Machine-learning estimates for materials that may not exist (not calculations).

When a neutral Se vacancy in HfMg3ZrMn3Se2 [P3m1] (Se-rich) is calculated with ML-r²SCAN, the defect formation energy is 3.6 eV.
When a neutral Au vacancy in HfAu8C7 [R-3m] (Au-rich) is calculated with ML-r²SCAN, the defect formation energy is 0.9 eV.
We ran ML-r²SCAN on a neutral vacant zirconium site in trigonal Hf1 P1 Sb1 Zr1 [P-3m1] (Zr-rich) and found that its defect formation energy is 3.7 eV.
We ran ML-r²SCAN on a neutral O vacancy in ThMoO4 [C2/m] (O-rich) and found that its defect formation energy is 5.3 eV.
We ran ML-r²SCAN on a neutral Al vacancy in MgAl2 [P4/nmm] (Al-rich) and found that its defect formation energy is 0.6 eV.
We ran ML-r²SCAN+rVV10 on a neutral vacant sulfur site in orthorhombic S3 Sn1 Zr1 [Pnma] (S-rich) and found that its defect formation energy is 2.9 eV.
When a neutral Ba vacancy in BaMnNbBi2O7 [P21/m] (Ba-rich) is calculated with ML-r²SCAN+U, the defect formation energy is 6.1 eV.
When a neutral vacant gadolinium site in rhombohedral Gd1 Mn1 P2 Rh2 [R-3m] (Gd-rich) is calculated with ML-r²SCAN, the defect formation energy is 3.8 eV.